Approximate values from a learned model for materials that may not exist (not simulated directly).

| crystal | space group | theory | αe [Å³ per formula unit] |
|---|---|---|---|
| Na₂CoGeS₄ | Pc, no. 7 | ML-r²SCAN and HSE06 | 22.3 |